Please note that all values here are machine-learned estimates of the indicated method's results, not actual calculations or measurements. Some random noise has been added.

[estimated HSE06] The incremental interstitial binding energy for interstitial vanadium bound to a vacancy with one As on neighbouring lattice sites in Ge (remark: all defects neutral) is 3.3 eV.
Question: For Se on the Si sublattice at the interface that Si (001) forms with TiSe (relaxed from COD 1538229) (remark: an idealized interface), what is the segregation energy (negative when the best interface site is more stable than a site inside the semiconductor) in estimated r²SCAN? Answer: -2.8 eV.
Note that the estimated r²SCAN work of adhesion (energy per area to part the interface into relaxed surfaces, leaving the impurity where the energy is lower) for Cr (110) bonded to LaOBr (001) with Si at a dose of 4.9e14 cm^-2 in between (remark: not checked against measurements) is 0.1 J m-2.
Turning to Ag (111) on tetragonal zirconia-type ZrO2 (001) with F at a coverage of 0.78 ML trapped beneath the film (remark: not checked against measurements), the estimated r²SCAN work of adhesion (energy per area to part the interface into relaxed surfaces, leaving the impurity where the energy is lower) amounts to 1.1 J m-2.
What does estimated HSE06 give for the pairing energy (neutral defects, energy released on pairing) of Ca on Si's site next to Pt on Si's site in α-quartz SiO2 (P3221)? about 3.3 eV.
